MgTi2AgC (Cmcm) was studied in ML-r2SCAN, where its E_form equals -0.4 eV atom⁻¹.
Within ML-r2SCAN+rVV10, K2Li4P3AuS10 (I-42m) is found to have an E_form of -0.9 eV atom⁻¹.
Ca2Ni3Ge3Pt2S10 (P21/c, monoclinic) was studied in ML-r2SCAN+rVV10, where its B_0 equals 67 GPa.
A neutral Ba vacancy in Ba5Si3 (I4/mcm) (Ba-rich) was studied in ML-r2SCAN, where its E_f equals 1.2 eV.
A (210) slab of BiSi (P213, cubic) was studied in ML-r2SCAN, where its electron work function equals 4.2 eV.
Within ML-r2SCAN, an YGa2/InP(100) Schottky contact is found to have an interfacial energy of -0.2 J m⁻².
C8H6F3NSe (P-1, triclinic) was studied in ML-r2SCAN+rVV10, where its electron effective mass m* equals 4 m₀.
A (011) slab of In3Mg2Ba (Cmcm, orthorhombic) was studied in ML-r2SCAN, where its electron work function equals 3.3 eV.
Within ML-r2SCAN+rVV10 with HSE06 band edges, I4/mcm Ta5Si3(110) on Pm-3m K3OI(100) (remark: this method failed a lab check) is found to have an electron barrier height of -0.2 eV.
gadolinium zirconate (C2/m, monoclinic) was studied in ML-r2SCANh, where its static k value equals 11.
the ZnxCd1−xSe (x = 0.625)/ZnS1−xSex (x = 0.625) heterojunction on a (001) Ge substrate was studied in ML-HSE06 + spin-orbit coupling (remark: this method failed a lab check), where its electron barrier from Zn0.625Cd0.375Se into ZnS0.375Se0.625 equals 0.4 eV.
Within ML-PBEsol, PtMnAsO (P4/nmm, tetragonal) is found to have an E_form of -0.7 eV atom⁻¹.
Within ML-r2SCAN+rVV10, the (011) surface of RbKAlSb (Pmmn) is found to have a surface energy γ of 0.3 J m⁻².
ThSc8N9 (I4/mmm, tetragonal) was studied in ML-r2SCAN, where its predicted energy band gap equals 0.0 eV.
melt-quenched amorphous 87.6SiO2–12.4Li2O (mol%) was studied in ML-r2SCAN+rVV10 (remark: a learned potential made the glass), where its mass density equals 2.3 g/cm3.
Within ML-r2SCAN+U, NiMg2MoO6 (C2/c) is found to have an effective hole mass of 5 m₀.